Ir and Ba on each other's sites in Ba2Sr4CoIr3Pd2 in I4/mmm (charge: 0) was studied in ML-r²SCAN, where its formation energy of a close antisite pair equals 4.18 eV.